Surrogate-model predictions for real and hypothetical materials (not first-principles results):

formula  space group  theory  predicted electronic band gap [eV]
La3GaO6  Ia-3  ML-DD-r2SCANH with spin-orbit coupling  3.81
Pu<sub>2</sub>Nb<sub>3</sub>As<sub>3</sub>O<sub>16</sub>  Pm-3m, no. 221  ML-hybrid DFT (HSE06)  2.36
Ti<sub>2</sub>CO<sub>2</sub>  P2<sub>1</sub>/m, no. 11  ML-hybrid DFT (HSE06)  0.00
TlBaI3  Pnma  ML-G0W0 with spin-orbit coupling  4.42
C<sub>15</sub>H<sub>11</sub>Cl<sub>2</sub>NO<sub>2</sub>  P-1, no. 2  ML-hybrid DFT (HSE06)  3.57
Ag<sub>2</sub>NbSbO<sub>6</sub>  R3, no. 146  ML-G0W0 with spin-orbit coupling  2.86
BiAlSeCl<sub>4</sub>  I-4, no. 82  ML-hybrid DFT (HSE06)  3.35
K<sub>3</sub>Bi<sub>2</sub>GaS<sub>6</sub>  R3m, no. 160  ML-hybrid DFT (HSE06)  1.93